BL In2S5 (SG #15) by ML-r²SCAN+rVV10 (remark: this method failed a lab check) => separation energy per unit area 0.380 J/m^2
film of L12 VRh3(100) on trigonal MgBe2N2(0001) by ML-r²SCAN+rVV10 (remark: this method failed a lab check) => work of separation per unit area 1.77 J/m^2
film of tetragonal Mo5Ge3(101) on rhombohedral KLaS2(0001) by ML-r²SCAN+rVV10 (remark: this method failed a lab check) => work of separation per unit area 0.59 J/m^2
rhombohedral KNdS2(10-14)/rhombohedral RbTbSe2(10-14) heterojunction by ML-r²SCAN+rVV10 with HSE06 band edges (remark: 4f levels left out) => valence band offset ΔEv (positive if lower in the substrate) -0.71 eV
MnB on ZnO(000-1) by ML-r²SCAN with HSE06 band edges (remark: this method failed a lab check) => n-SBH -0.23 eV
β-In0.25Ga1.75O3/β-Al0.75In0.5Ga0.75O3 heterostructure (substrate: β-Al0.5In0.25Ga1.25O3(−201)) by an ML model of a dielectric-dependent hybrid with spin–orbit coupling (remark: this method failed a lab check) => conduction band offset ΔEc (positive if lower in the first layer) 0.27 eV
CaMgS2 (space group P4/mmm), Ca on Mg's site by ML-r²SCAN with HSE06 band edges (remark: further charges may be stable) => (+1/0) thermodynamic transition level above the valence band edge 0.01 eV
Na2HgAs3Se3F7 (space group R3), As on Se's site by ML-HSE06 hybrid DFT (remark: further charges may be stable) => (0/-1) thermodynamic transition level above the valence band edge 1.66 eV